Estimates for ideal, clean interfaces

[surrogate r²SCAN+rVV10] V6Si5(010) on a SrO(100) substrate (remark: this method failed a lab check: work of separation): ideal work of separation (W_sep) = 1.3 J m⁻²
[surrogate r²SCAN+rVV10] Zr5Ge3(10-10) on a NbGa3(001) substrate: ideal work of separation (W_sep) = 3.5 J m⁻²
[surrogate r²SCAN+rVV10] LuS(100) on an Al(100) substrate: ideal work of separation (W_sep) = 1.4 J m⁻²
[surrogate r²SCAN+rVV10] Cu3Al(100) on a ScVO4(101) substrate (remark: this method failed a lab check: work of separation): ideal work of separation (W_sep) = 0.8 J m⁻²
[surrogate r²SCAN+rVV10] I4/mcm Hf2Si(001) on Fm-3m NbC(100): ideal work of separation (W_sep) = 3.9 J m⁻²
[surrogate r²SCAN+rVV10] NbRh3(100) on a BaAu2P4(111) substrate (remark: this method failed a lab check: work of separation): ideal work of separation (W_sep) = 2.8 J m⁻²
[surrogate r²SCAN+rVV10] NiS(02-21) on a Si3Ge(112) [diamond structure (110)] substrate (remark: this method failed a lab check: work of separation): ideal work of separation (W_sep) = 1.9 J m⁻²
[surrogate r²SCAN+rVV10] P4/nmm ZrSiSe(001) on P-1 Mg2V2O7(001) (remark: this method failed a lab check: work of separation): ideal work of separation (W_sep) = 0.3 J m⁻²
[surrogate r²SCAN+rVV10] PtSb(10-10) on a CaCd2P2(10-11) substrate (remark: this method failed a lab check: work of separation): ideal work of separation (W_sep) = 0.8 J m⁻²
[surrogate r²SCAN+rVV10] TbZn(100) on a Co2Si(001) substrate: ideal work of separation (W_sep) = 3.7 J m⁻²
[surrogate r²SCAN+rVV10] ZrS(001) on a Na(110) substrate: ideal work of separation (W_sep) = 0.5 J m⁻²
[surrogate r²SCAN+rVV10] P4/nmm ZrS(001) on P63/mmc Ti3Al(10-10): ideal work of separation (W_sep) = 2.3 J m⁻²
[surrogate r²SCAN+rVV10] Zn2SnO4(101) [spinel (111)] on a tetragonal ZrO2(101) substrate: ideal work of separation (W_sep) = 1 J m⁻²
[surrogate r²SCAN+rVV10] P42/mnm IrO2(100) on R-3m RbNdSe2(10-14) (remark: this method failed a lab check: work of separation): ideal work of separation (W_sep) = 1.5 J m⁻²
[surrogate r²SCAN+rVV10] interface between Ni(111) and O-terminated delafossite-type PtCoO2(0001) (remark: this method has passed no lab check, and failed one on pairs that react): separation work = 3.7 J m⁻²
[surrogate r²SCAN+rVV10] CuS(0001) on a GaP(111)A substrate (remark: this method failed a lab check: work of separation): ideal work of separation (W_sep) = 1.2 J m⁻²
[surrogate r²SCAN+rVV10] Ge(100) on a PbS(100) substrate: ideal work of separation (W_sep) = 0.9 J m⁻²
[surrogate r²SCAN+rVV10] Ir2P(110) on a La2O2Se(0001) substrate (remark: this method failed a lab check: work of separation): ideal work of separation (W_sep) = 1.1 J m⁻²
[surrogate r²SCAN+rVV10] Ti2O(10-10) on a SiO2(100) (I-42d) substrate (remark: this method failed a lab check: work of separation): ideal work of separation (W_sep) = 3.2 J m⁻²
[surrogate r²SCAN+rVV10] LuVO4(100) on a cubic GeTe(111) substrate: ideal work of separation (W_sep) = 0.4 J m⁻²
[surrogate r²SCAN+rVV10] Pm-3m HoTl(111) on P-3m1 CaCd2Sb2(0001) (remark: this method failed a lab check: work of separation): ideal work of separation (W_sep) = 1.6 J m⁻²
[surrogate r²SCAN+rVV10] Nb3Te(100) on a NiMnSb(111) substrate: ideal work of separation (W_sep) = 3.4 J m⁻²
[surrogate r²SCAN+rVV10] W5Si3(110) on a PbO(100) substrate (remark: this method failed a lab check: work of separation): ideal work of separation (W_sep) = 0.8 J m⁻²
[surrogate r²SCAN+rVV10] VN(100) on a LaBi(100) substrate: ideal work of separation (W_sep) = 1.1 J m⁻²